- Zr2Ti14BP7O32 (Imma): ML-HSEsol formation enthalpy -2.82 eV atom⁻¹